Estimates, from a fitted model

ML-estimated room-temperature thermal conductivity [W/(m K)]:
Re3S4I, 2.34
CdSnSb₂, 3.41
NaGd(RuO₄)₂, 2.13
triclinic CaAs₂HgO₇ (space group P1̄), 2.08
Sn₁.₀₀₇O₁.₉S₀.₁, 28.8
AlGaAg₂S₄, 0.85
CeRu₀.₃₂Fe₃.₆₈Sb₁₂, 1.73
K₂HfTeO₆, 6.1
Sb₁.₉₇As₁.₀₃S₂, 1.01
TmNiTe, 6.4
InSnTe₃, 0.56
LiI0.5Cl0.5, 1.15
Rb₂YbTeBr₉, 0.405
Yb₂Ge₀.₅₄Si₀.₄₆, 0.99
Ca₂Cd₄Sn₃As₆, 1.30
Fe₂Ge₂Se₇, 2.92
Re₃P₇, 17.6
Cl6Cs3Ho, 0.69
In₂Te₁₀Ag₃Sb₃Zn, 0.462
Ba₃Gd₂Zn₂NiO₉, 1.81
CrSiS₃, 2.78
MgO₀.₉₄S₀.₀₆, 18.7
CsSr₂Cl₅, 0.89
Tb2NiAs2, 3.45
Pb₀.₅₄Sn₀.₄₆S, 0.50
Li3Ge2S2, 3.86
EuCuN₀.₀₂Sb₀.₉₈, 2.77
RbCo2As2, 11.3
RbAlS₂, 1.66
Li₃P₂In, 5.4
KY(TeO₄)₂, 2.89
Ba₅Al₂Sb₆, 0.92